Learned estimates of DFT results for known or invented materials:

ML-BEEF-vdW, on RPBE's structures predicts that Pd₅Se₂ (010) (space group C2/c) has an adsorption energy ΔE_O calculated with the BEEF-vdW functional of 1.87 eV.
an ML model of the study of adsorption in HSE06 (starting from r²SCAN's structures) gives Fe₃Pt (111) (space group Pm3̄m) a CO adsorption energy (HSE06) of -1.62 eV.